ML-r2SCAN+rVV10 predicts that NiSi2(111)/ML GeSe has a unrelaxed work of separation of 1.09 J/m². ML-r2SCAN+rVV10 gives monolayer arsenene on Os(10-10) a unrelaxed work of separation of 3.22 J/m². ML-r2SCAN+rVV10 predicts that Zr(0001)/ML BiOBr has a unrelaxed work of separation of 1.59 J/m². ML-r2SCAN+rVV10 predicts that 1T-TaSe2/ML Bi2Te3 has a unrelaxed work of separation of 0.27 J/m². ML-r2SCAN+rVV10 predicts that TaN(110)/ML α-In2Se3 (tetrahedral In down) has a unrelaxed work of separation of 4.72 J/m². ML-r2SCAN+rVV10 gives PdBi2/ML Bi2Se3 a unrelaxed work of separation of 0.40 J/m². ML-r2SCAN+rVV10 predicts that Tl(10-10)/ML ZrSe3 has a unrelaxed work of separation of 0.79 J/m². ML-r2SCAN+rVV10 gives monolayer ZrS2 on TaN(100) a unrelaxed work of separation of 2.10 J/m². ML-r2SCAN+rVV10 predicts that Mo(111)/ML GaS has a unrelaxed work of separation of 2.59 J/m². ML-r2SCAN+rVV10 predicts that monolayer antimonene on Os(10-10) has a unrelaxed work of separation of 3.14 J/m². ML-r2SCAN+rVV10 predicts that Au(110)/ML SnSe2 has a unrelaxed work of separation of 0.99 J/m². ML-r2SCAN+rVV10 gives Fe(100)/ML SnSe a unrelaxed work of separation of 3.08 J/m². ML-r2SCAN+rVV10 predicts that monolayer antimonene on W(110) has a unrelaxed work of separation of 1.86 J/m². ML-r2SCAN+rVV10 predicts that Cu(111)/ML InSe has a unrelaxed work of separation of 0.76 J/m². ML-r2SCAN+rVV10 predicts that AuIn2(111)/ML ZrNCl has a unrelaxed work of separation of 0.29 J/m². ML-r2SCAN+rVV10 predicts that Ag(100)/ML ZrSe3 has a unrelaxed work of separation of 1.18 J/m². ML-r2SCAN+rVV10 predicts that Ru(0001)/ML PtS2 has a unrelaxed work of separation of 2.04 J/m². ML-r2SCAN+rVV10 gives Bi(0001)/ML HfS2 a unrelaxed work of separation of 0.29 J/m². ML-r2SCAN+rVV10 predicts that Ag(110)/ML h-BN has a unrelaxed work of separation of 0.39 J/m². ML-r2SCAN+rVV10 gives monolayer PdS2 on ZrSiS a unrelaxed work of separation of 0.29 J/m². ML-r2SCAN+rVV10 gives monolayer α-In2Se3 (octahedral In down) on CoSi2(111) a unrelaxed work of separation of 1.21 J/m². ML-r2SCAN+rVV10 gives monolayer MoSi2N4 on MoSi2(110) a unrelaxed work of separation of 0.38 J/m². ML-r2SCAN+rVV10 predicts that Re(0001)/ML α-In2Se3 (tetrahedral In down) has a unrelaxed work of separation of 3.04 J/m². ML-r2SCAN+rVV10 predicts that Al(111)/ML PdSe2 has a unrelaxed work of separation of 2.28 J/m².